{"formula": "LiZnBO₃", "sg": "P1̄", "xc": "ML-DFT (r2SCAN)", "remark": "without LO-TO splitting", "ω_max(Γ) [1/cm]": 1310}
{"formula": "TaGa₂FePo₂Te", "sg": "P3̄m1", "xc": "ML-r2SCAN+rVV10", "remark": "without LO-TO splitting", "ω_max(Γ) [1/cm]": 289}
{"formula": "LiSc(SeO4)2", "sg": "I-4", "xc": "ML-DFT (r2SCAN)", "remark": "without LO-TO splitting", "ω_max(Γ) [1/cm]": 870}
{"formula": "OsAs₄P₄", "sg": "P1", "xc": "ML-DFT (r2SCAN)", "remark": "without LO-TO splitting", "ω_max(Γ) [1/cm]": 447}
{"formula": "Au2SnSeS2", "sg": "Cmc21", "xc": "ML-r2SCAN+rVV10", "remark": "without LO-TO splitting", "ω_max(Γ) [1/cm]": 359}
{"formula": "MgGaF₅", "sg": "C222₁", "xc": "ML-DFT (r2SCAN)", "remark": "without LO-TO splitting", "ω_max(Γ) [1/cm]": 634}
{"formula": "RuSiTe", "sg": "P2₁/c", "xc": "ML-DFT (r2SCAN)", "remark": "without LO-TO splitting", "ω_max(Γ) [1/cm]": 412}
{"formula": "Ga₄SnGe₂Se₄S₄", "sg": "P2₁", "xc": "ML-r2SCAN+rVV10", "remark": "without LO-TO splitting", "ω_max(Γ) [1/cm]": 357}
{"formula": "LaTiClF₆", "sg": "P2₁/m", "xc": "ML-DFT (r2SCAN)", "remark": "without LO-TO splitting", "ω_max(Γ) [1/cm]": 660}
{"formula": "ordered Cd₀.₈Mg₀.₂Te", "sg": "I4̄", "xc": "ML-r2SCAN+rVV10", "remark": "without LO-TO splitting", "ω_max(Γ) [1/cm]": 246}
{"formula": "Rb₂Sc₉N₇O₅", "sg": "Pmc2₁", "xc": "ML-DFT (r2SCAN)", "remark": "without LO-TO splitting", "ω_max(Γ) [1/cm]": 788}
{"formula": "RbNi2Se3", "sg": "R-3m", "xc": "ML-DFT (r2SCAN)", "remark": "without LO-TO splitting", "ω_max(Γ) [1/cm]": 287}
{"formula": "Cu2InScS4", "sg": "I-4", "xc": "ML-DFT (r2SCAN)", "remark": "without LO-TO splitting", "ω_max(Γ) [1/cm]": 362}
{"formula": "Zn(BF₄)₂ (zinc tetrafluoroborate)", "sg": "C2/m", "xc": "ML-r2SCAN+rVV10", "remark": "without LO-TO splitting", "ω_max(Γ) [1/cm]": 1225}
{"formula": "BaSi₅O₁₁", "sg": "P2₁/c", "xc": "ML-DFT (r2SCAN)", "remark": "without LO-TO splitting", "ω_max(Γ) [1/cm]": 1223}
{"formula": "CrGeSbO₆", "sg": "P4₂nm", "xc": "ML-r2SCAN+U", "remark": "without LO-TO splitting", "ω_max(Γ) [1/cm]": 818}